Output of a DFT surrogate for possibly hypothetical materials (not simulated directly):

crystal	space group	system	method	remark	result
amorphous Mg41Sn33W26 oxide	-	-	ML-r2SCAN+rVV10	a learned potential made the glass	Young's modulus E 96 GPa
Ga4SnO7	#31	Sb substitutional on Sn (Sb_Sn)	ML-r2SCAN with HSE06 band edges	further charges may be stable	ε(+1/0) − E_v 2.9 eV